Mn12Zr2Ce2Sb7As (Pmmm, No. 47), Sb vacancy hopping, path: the easiest by ML-r2SCAN on a learned potential's paths -> migration energy ΔEm 0.91 eV
cubic ytterbia, Yb vacancy hopping, ion charge: 3, path: the easiest by ML-r2SCAN on a learned potential's paths -> migration energy ΔEm 2.19 eV
CoNaRb2Cl6 (Immm, No. 71), diffusion of interstitial Na, ion charge: 1, path: the easiest by ML-r2SCAN+U+rVV10 on a learned potential's paths -> migration energy ΔEm 0.39 eV
AuAlNa4BaRb2 (R-3m, No. 166), diffusion of interstitial Al, path: the easiest by ML-r2SCAN on a learned potential's paths -> migration energy ΔEm 0.48 eV
CsAlZn10In4Te18 (C2), Cs migration by the vacancy mechanism, charge: 1, path: the easiest by ML-r2SCAN+rVV10 on a learned potential's paths -> migration energy ΔEm 1.56 eV
Ru7Ta (P-6m2, No. 187), Ru vacancy hopping, path: the easiest by ML-r2SCAN on a learned potential's paths -> migration energy ΔEm 1.79 eV
RhMg5Te12 (C2/m, No. 12), Te vacancy hopping, path: the easiest by ML-r2SCAN+rVV10 on a learned potential's paths -> migration energy ΔEm 0.87 eV
Hf7Ca2O16 (R-3, No. 148), Ca vacancy hopping, ion charge: 2, path: the easiest by ML-HSE06 on a learned potential's paths -> migration energy ΔEm 1.30 eV
GdY3Lu12O24 (P3m1), O migration by the interstitial mechanism, charge: -2, path: the easiest by ML-r2SCAN on a learned potential's paths -> migration energy ΔEm 1.11 eV
B3 magnesium sulfide, Mg vacancy hopping, ion charge: 2, path: the easiest by ML-HSE06 on a learned potential's paths -> migration energy ΔEm 0.83 eV
RbAgS2O8 (P-1, No. 2), Ag vacancy hopping, ion charge: 2, path: the easiest by ML-HSE06 on a learned potential's paths -> migration energy ΔEm 1.35 eV
ordered MgSe0.75S0.25 (P-43m, No. 215), diffusion of interstitial Mg, ion charge: 2, path: the easiest by ML-r2SCAN on a learned potential's paths -> migration energy ΔEm 0.95 eV
CdZn7Se8 (F-43m), Cd migration by the interstitial mechanism, charge: 2, path: the easiest by ML-r2SCAN on a learned potential's paths -> migration energy ΔEm 0.56 eV
LiScBeP2 (P3m1), Sc migration by the interstitial mechanism, charge: 2, path: the easiest by ML-r2SCAN on a learned potential's paths -> migration energy ΔEm 1.44 eV
Sr3AcSi12ClO28 (P-3), Sr migration by the interstitial mechanism, charge: 2, path: the easiest by ML-HSE06 on a learned potential's paths -> migration energy ΔEm 3.05 eV
Pt3CaGe (P4/nmm, No. 129), diffusion of interstitial Pt, path: the easiest by ML-r2SCAN on a learned potential's paths -> migration energy ΔEm 0.84 eV
Hf2ZnO5 (Pca2_1, No. 29), Zn vacancy hopping, ion charge: 3, path: the easiest by ML-HSE06 on a learned potential's paths -> migration energy ΔEm 1.12 eV
Al4Be3O9 (P-1, No. 2), Be vacancy hopping, ion charge: 2, path: the easiest by ML-r2SCAN on a learned potential's paths -> migration energy ΔEm 1.54 eV
C12H12BrNO5 (P2_1, No. 4), O vacancy hopping, ion charge: -2, path: the easiest by ML-HSE06 on a learned potential's paths -> migration energy ΔEm 0.94 eV
TeAs2SeS (P-1, No. 2), S vacancy hopping, path: the easiest by ML-HSE06 on a learned potential's paths -> migration energy ΔEm 0.83 eV
mercury selenide (F-43m, No. 216), Hg vacancy hopping, ion charge: 2, path: the easiest by ML-r2SCAN on a learned potential's paths -> migration energy ΔEm 0.74 eV
La2C2O7 (Fd-3m, No. 227), La vacancy hopping, ion charge: 3, path: the easiest by ML-r2SCAN on a learned potential's paths -> migration energy ΔEm 2.42 eV
ScY3S6 (Ia-3, No. 206), diffusion of interstitial S, path: the easiest by ML-r2SCAN+rVV10 on a learned potential's paths -> migration energy ΔEm 0.68 eV
Mn3CrSc2 (R-3m, No. 166), Cr vacancy hopping, path: the easiest by ML-r2SCAN on a learned potential's paths -> migration energy ΔEm 1.07 eV
Ga2O3 (R-3c), O migration by the interstitial mechanism, path: the easiest by ML-HSE06 on a learned potential's paths -> migration energy ΔEm 0.88 eV
Ru2BaO6 (P-31m, No. 162), Ba vacancy hopping, ion charge: 2, path: the easiest by ML-r2SCAN on a learned potential's paths -> migration energy ΔEm 2.08 eV
silver thiophosphate (P-43n, No. 218), diffusion of interstitial Ag, ion charge: 1, path: the easiest by ML-HSE06 on a learned potential's paths -> migration energy ΔEm 0.12 eV
calcium zirconate (Pnma, No. 62), Ca vacancy hopping, ion charge: 2, path: the easiest by ML-HSE06 on a learned potential's paths -> migration energy ΔEm 2.78 eV
Zn3BN3 (P6_3/mmc, No. 194), Zn vacancy hopping, ion charge: 2, path: the easiest by ML-r2SCAN on a learned potential's paths -> migration energy ΔEm 0.75 eV
ordered CdTe0.875Se0.125 (F-43m, No. 216), diffusion of interstitial Se, path: the easiest by ML-r2SCAN+rVV10 on a learned potential's paths -> migration energy ΔEm 0.47 eV
Ti19N20 (P4/mmm), N migration by the vacancy mechanism, path: the easiest by ML-r2SCAN on a learned potential's paths -> migration energy ΔEm 2.98 eV
Sr3S2 (R-3, No. 148), diffusion of interstitial Sr, path: the easiest by ML-r2SCAN on a learned potential's paths -> migration energy ΔEm 0.78 eV